Estimates, from a fitted model

# ML-estimated formation enthalpy [eV/at.]; ML-estimated shear modulus [GPa]; ML-estimated volume per atom [Å³]
AlI (P42/ncm, tetragonal): -0.49 10.3 33
Zn3AsSe4F: -0.84 19.3 22
AlTe: -0.52 15.0 29
K3GaH6: -0.27 10.8 16.7
NaTmF4: -3.99 33.1 12.6
Cu2PbBr6: -0.64 7.4 28
V3Ag2: 0.13 50 15.2
Y2S4O11: -2.19 13.6 15.7
La1.9Sb0.1S3: -2.36 33.0 25
TiNi2: -0.37 82 12.4
AuI3: -0.06 6.9 38
HgH: 0.18 8.2 16.1
AlCo2Br7: -0.94 7.5 28
Li0.5K0.5NH2: -0.41 15.1 10.6
LaBe4: -0.08 64 14.2
Ga2Te: -0.27 20.8 25